Machine-learning estimates, not calculations

The As-H pair (As_O–H_i) in monoclinic ZrO2 was studied in ML-predicted HSE06, where its E_b for Fermi level at the host's own trapped hole's level (energy cost of separating the pair) equals -0.79 eV. Within estimated HSE06, Ge on Si's site next to interstitial C in beta-Si3N4 (P63/m) is found to have an E_b for (Ge_Si-C_i)^× formed from Ge_Si^× + C_i^× (energy cost of separating the pair) of 0.27 eV. The Sb-Ta pair (Sb_Zn–Ta_Zn) in monoclinic InGaZnO4 (No. 10) (an ordered alloy) was studied in ML-estimated HSE06, where its E_b for E_F = E_v + E_g/2 (energy cost of separating the pair) equals -1.99 eV. The O-Sb pair (O_Mg–Sb_Mg) in MgO was studied in estimated HSE06, where its E_b for (O_Mg-Sb_Mg)^••••• formed from O_Mg^•• + Sb_Mg^••• (energy cost of separating the pair) equals -1.43 eV. Within ML-estimated HSE06, the N-Zr pair (N_P–Zr_Ga) in GaP is found to have an E_b for (N_P-Zr_Ga)′ formed from N_P^× + Zr_Ga′ (energy cost of separating the pair) of 0.68 eV. Within ML-estimated HSE06, the Br-H pair (Br_Te–H_i) in CdTe is found to have an E_b for neutral defects (energy cost of separating the pair) of 1.22 eV. The As-Mg pair (As_C–Mg_C) in 4H-SiC was studied in ML-HSE06, where its E_b for E_F = E_v + E_g/2 (energy cost of separating the pair) equals 0.57 eV. Within estimated HSE06, the O-Re pair (O_F–Re_Ca) in fluorite CaF2 is found to have an E_b for (O_F-Re_Ca)′′ formed from O_F′ + Re_Ca′ (energy cost of separating the pair) of 0.13 eV. Within ML-HSE06, substitutional Sn neighboring substitutional vanadium in cubic diamond (C) is found to have an E_b for (Sn_C-vanadium_C)′ formed from Sn_C^× + vanadium_C′ (energy cost of separating the pair) of 0.11 eV. Within estimated HSE06, the C-H pair (C_O–H_i) in sinoite (Si2N2O) is found to have an E_b for (C_O-H_i)′′′ formed from C_O′′ + H_i′ (energy cost of separating the pair) of -0.94 eV. Within surrogate HSE06, Hf on Al's site next to P on Al's site in α-Al2O3 (R-3c) is found to have an E_b for neutral defects (energy cost of separating the pair) of 2.21 eV. Within ML-predicted HSE06, the Ag-Co pair (Ag_Si–Co_i) in Si is found to have an E_b for (Ag_Si-Co_i)^× formed from Ag_Si′ + Co_i^• (energy cost of separating the pair) of 1.1 eV. The Na-O pair (Na_Si–O_Si) in alpha-quartz SiO2 (No. 154) was studied in estimated HSE06, where its E_b for (Na_Si-O_Si)′′ formed from Na_Si′′ + O_Si^× (energy cost of separating the pair) equals 2.83 eV. The Sc-Y pair (Sc_Zn–Y_Zn) in sphalerite (ZnS) was studied in ML-estimated HSE06, where its E_b for (Sc_Zn-Y_Zn)^× formed from Sc_Zn′ + Y_Zn^• (energy cost of separating the pair) equals 0.73 eV. Within ML-predicted HSE06, the W-vacancy pair (W_Ga–V_As) in CuAu-type InGaAs2 (an ordered alloy) is found to have an E_b for (W_Ga-V_As)^× formed from W_Ga^• + V_As^• + 2 e⁻ (energy cost of separating the pair) of 0.36 eV. Within ML-predicted HSE06, the C-Nb pair (C_Ga–Nb_Ga) in GaN is found to have an E_b for (C_Ga-Nb_Ga)^• formed from C_Ga^• + Nb_Ga^× (energy cost of separating the pair) of 0.81 eV. As on Ge's site next to W on Ge's site in rutile GeO2 (P42/mnm) was studied in ML-HSE06, where its E_b for neutral defects (energy cost of separating the pair) equals 0.75 eV. The F-Li pair (F_i–Li_i) in rutile TiO2 (No. 136) was studied in surrogate HSE06, where its E_b for E_F = E_v + E_g/2 (energy cost of separating the pair) equals 0.18 eV. The Ga-Mn pair (Ga_La–Mn_Al) in rhombohedral LaAlO3 (No. 167) was studied in surrogate HSE06, where its E_b for (Ga_La-Mn_Al)^× formed from Ga_La^× + Mn_Al^× (energy cost of separating the pair) equals 0.38 eV. The Be-Ta pair (Be_Hf–Ta_Hf) in orthorhombic HfO2 (No. 29) was studied in ML-HSE06, where its E_b for (Be_Hf-Ta_Hf)′′′′′′′ formed from Be_Hf′′ + Ta_Hf′′′′′ (energy cost of separating the pair) equals -1 eV. Within ML-predicted HSE06, the Sc-Mn pair (Sc_Al–Mn_i) in AlAs is found to have an E_b for (Sc_Al-Mn_i)^× formed from Sc_Al^× + Mn_i^× (energy cost of separating the pair) of 0.24 eV. The La-Te pair (La_Ga–Te_O) in beta-Ga2O3 was studied in ML-estimated HSE06, where its E_b for (La_Ga-Te_O)^× formed from La_Ga^× + Te_O^× (energy cost of separating the pair) equals 0.09 eV. The N-Li pair (N_Ge–Li_i) in Ge was studied in ML-estimated HSE06, where its E_b for neutral defects (energy cost of separating the pair) equals 1.35 eV. The Ga-Hf pair (Ga_As–Hf_Ga) in GaAs was studied in ML-estimated HSE06, where its E_b for neutral defects (energy cost of separating the pair) equals 1.53 eV. Within ML-estimated HSE06, the Cl-K pair (Cl_i–K_i) in hexagonal BN is found to have an E_b for (Cl_i-K_i)^× formed from Cl_i′ + K_i^• (energy cost of separating the pair) of 1.94 eV. The Mo-N pair (Mo_Hf–N_i) in zircon-type HfSiO4 was studied in ML-predicted HSE06, where its E_b for p-type limit, E_F = E_v (energy cost of separating the pair) equals -2.18 eV. The Sc-Sc pair (Sc_Zn–Sc_Zn) in ZnSe was studied in ML-estimated HSE06, where its E_b for (Sc_Zn-Sc_Zn)^• formed from Sc_Zn^• + Sc_Zn^• + e⁻ (energy cost of separating the pair) equals -0.16 eV. Within ML-estimated HSE06, the Si-Y pair (Si_N–Y_Al) in AlN is found to have an E_b for (Si_N-Y_Al)^•• formed from Si_N^•• + Y_Al^× (energy cost of separating the pair) of 0.85 eV. Within ML-HSE06, the Ti-Y pair (Ti_In–Y_In) in InP is found to have an E_b for (Ti_In-Y_In)^× formed from Ti_In^× + Y_In^× (energy cost of separating the pair) of 0.03 eV. Within surrogate HSE06, the Ta-Zn pair (Ta_Hf–Zn_Hf) in monoclinic HfZrO4 (No. 7) (an ordered alloy) is found to have an E_b for E_F = E_v + E_g/2 (energy cost of separating the pair) of 0.54 eV. The Mg-vacancy pair (Mg_W–V_Se) in 2H-WSe2 was studied in surrogate HSE06, where its E_b for (Mg_W-V_Se)^× formed from Mg_W^× + V_Se^× (energy cost of separating the pair) equals 1.43 eV. Within ML-estimated HSE06, the C-C pair (C_O–C_i) in hexagonal La2O3 (No. 164) is found to have an E_b for (C_O-C_i)^•••••• formed from C_O^•••• + C_i^•• (energy cost of separating the pair) of 0.7 eV.